Output of a DFT surrogate for materials that may not exist (not first-principles results).

We ran ML-r2SCAN meta-GGA on a WC contact to Si(111), with Ga segregated at the interface and found that its interface energy is 2.1 J m-2.
When an Er₅Si₃ contact to In₂AsP(110) is calculated with ML-r2SCAN meta-GGA, the interface energy is -1.1 J m-2.
When a SrSi contact to BAs(110) is calculated with ML-r2SCAN meta-GGA, the interface energy is -0.1 J m-2.
We ran ML-r2SCAN meta-GGA on a Hf₅Ga₃ contact to c-BN(110) and found that its interface energy is 2.8 J m-2.
We ran ML-r2SCAN meta-GGA on a LaSn₃ contact to Ge(110) and found that its interface energy is 0.3 J m-2.
When a ZrAs contact to 6H-SiC(0001) is calculated with ML-r2SCAN meta-GGA, the interface energy is 2.0 J m-2.
We ran ML-r2SCAN meta-GGA on Ti2Cu3 on GaN(000-1) and found that its interface energy is -0.2 J m-2.
We ran ML-r2SCAN meta-GGA on a Zr₃Cu₄Si₂ contact to GaAs(001) and found that its interface energy is 0.3 J m-2.
We ran ML-r2SCAN meta-GGA on an OsO₂ contact to AlN(000-1) and found that its interface energy is -3.2 J m-2.
We ran ML-r2SCAN meta-GGA on an AuSb₂ contact to BAs(110) and found that its interface energy is 1.2 J m-2.
We ran ML-r2SCAN meta-GGA on a VSi₂ contact to AlP(001) and found that its interface energy is 1.8 J m-2.
We ran ML-r2SCAN meta-GGA on a NbPd₃ contact to Si(110), with Ga segregated at the interface and found that its interface energy is 0.0 J m-2.
We ran ML-r2SCAN meta-GGA on a ZrAs contact to CdS(000-1) and found that its interface energy is -0.5 J m-2.
We ran ML-r2SCAN meta-GGA on an YCu₅ contact to BAs(001) and found that its interface energy is 0.3 J m-2.
We ran ML-r2SCAN meta-GGA on a BeAu contact to diamond(110) and found that its interface energy is 3.7 J m-2.
We ran ML-r2SCAN meta-GGA on a PdSn₃ contact to AlGaAs₂(001) and found that its interface energy is 0.7 J m-2.